Learned estimates of DFT results for materials that may not exist (not calculations).

ML-r2SCAN predicts that MnPt on an amorphous SiO2 substrate (remark: a learned potential made the glass; this method failed a lab check) has an effective metal work function of 4.62 eV.
an ML model of a learned potential gives amorphous Ge36Te34Se30 a ρ_mass of 4.80 g/cm3.
ML-r2SCAN gives a (11-21)-oriented Co5Ni surface in P-62m, hexagonal a workfunction of 4.82 eV.
ML-r2SCAN with HSE06's shift predicts that amorphous Hf0.77Sr0.12Al0.11O1.15N0.45 (remark: a learned potential made the glass; this method failed a lab check) has an estimated E_Tauc of 3.79 eV.
ML-r2SCAN predicts that amorphous Ge0.95Sr0.05O1.12N0.55 (remark: a learned potential made the glass) has an estimated electronic gap counting tail states of 2.55 eV.
ML-r2SCAN+rVV10 predicts that K(NH3)2NH2 in C222_1, orthorhombic has an electron effective mass m* of 0.51 m_e.
ML-r2SCAN gives NaMgN in F-43m, cubic an E_f of -0.38 eV atom⁻¹.
ML-r2SCAN gives Zr4RuNi2 in R-3m, rhombohedral a plasma frequency of 3.56 eV.
ML-HSE06 predicts that TcCd7Si16 in I222, orthorhombic has an estimated energy band gap of 0.03 eV.
ML-r2SCAN+rVV10 gives the WB2(0001)/LaTaO4(001) interface, lattice match 2 (remark: this method failed a lab check) an ideal work of separation of 1.79 J m⁻².
ML-r2SCAN gives a neutral O vacancy in TaAl14Ir14O50 in P63mc (O-rich) an E_f of 3.24 eV.
ML-r2SCAN+rVV10 with HSE06 band edges gives Cmcm SnSe(010) on P4/nmm LaOF(101) a valence-band offset (SnSe minus LaOF) of 3.06 eV.
ML-r2SCAN gives BeB2O4 in I-4, tetragonal (temperature: 300) an isotropic average of the lattice thermal conductivity tensor at 300 K without isotopic disorder (phonon Boltzmann equation, r2SCAN meta-GGA) of 157 W/mK.
ML-r2SCAN predicts that the (100) surface of Mg8Ga6PdRu in Pmm2 has a surface formation energy of 0.88 J m⁻².
ML-r2SCAN+rVV10 gives a (100)-oriented Sr2Cu2PuS5 surface in C2/m, monoclinic an ionization potential (IP) of 4.58 eV.
ML-r2SCAN+rVV10 with HSE06 band edges predicts that Fd-3m TiW(100) [bcc (100)] on R-3c Al2O3(01-12) (remark: this method failed a lab check) has an Ec − EF at the interface of 3.29 eV.
ML-HSE06 with spin–orbit coupling gives In0.5625Ga0.4375As/AlAs0.375Sb0.625 on In0.4375Al0.5625As(110) (remark: this method failed a lab check) a valence-band offset (In0.5625Ga0.4375As minus AlAs0.375Sb0.625) of -0.13 eV.
ML-r2SCAN predicts that Ac2Ge2O7 in P2_12_12_1, orthorhombic has a static k value of 12.7.
ML-r2SCAN+rVV10 gives amorphous In2O3–SiO2–SnO2 (58.7 mol% In2O3, 20.6 mol% SiO2, 20.6 mol% SnO2) (remark: a learned potential made the glass) a mass density ρm of 6.30 g/cm3.
ML-r2SCAN predicts that Ba3LaTi2O9 in P-3m1, trigonal has an estimated energy band gap of 0.00 eV.
ML-r2SCAN+rVV10 with HSE06 band edges predicts that a film of CoAl(110) on Mg-terminated KMgF3(001) (cubic perovskite structure) has an Ec − EF at the interface of 4.51 eV.
ML-HSE06 predicts that O_i in RbCd(NO3)Cl2 in P6_3/mmc, hexagonal (remark: further charges may be stable) has a (0/+1) donor level above the valence band of 1.07 eV.
an ML model of a dielectric-dependent hybrid with spin–orbit coupling gives the β-Al1.25In0.5Ga0.25O3/β-AlxIn1−xGaO3 (x = 0.75) heterojunction on β-Ga2O3(010) (remark: this method failed a lab check) a valence-band offset (β-Al1.25In0.5Ga0.25O3 minus β-Al0.75In0.25GaO3) of -0.16 eV.
ML-r2SCAN with HSE06 band edges predicts that Rb_Ba in sanbornite (barium disilicate) (remark: further charges may be stable) has a (−1/0) acceptor level above the valence band of 1.76 eV.